Surrogate-model predictions for materials that may not exist (not first-principles results):

ML-r2SCAN+U run on TcV6O13 [C2/m] finished: degree of spin polarization of the current = 99 %